README: all listed values are machine-learned estimates of what the stated method would give and should not be cited as calculations or measurements. Some random noise has been added.

System: a complex of Zr occupying one Ge site and a single Li atom replacing Si at nearest-neighbour separation in SiGe, ordered as zinc blende (the real alloy is random); functional: ML-HSE06; binding energy (separated minus paired, all defects neutral): 2.1 eV.
If you need the best-site segregation energy for the Li_i defect at the interface of Pd on Si(111) (remark: an idealized interface), ML-r2SCAN gives -0.76 eV.
The predicted segregation energy (dopant energy at the best interface site minus that inside the semiconductor) for a substitutional Mg atom in the interfacial region of Yb/Si(001) (remark: an idealized interface), using ML-r2SCAN, is -3.0 eV.
The ML-HSE06 number for the complex binding energy (sum of the two neutral formation energies minus that of the neutral pair) of substitutional Mg on the Ge site as a nearest neighbour of the F_i defect in germanium is 1.4 eV.
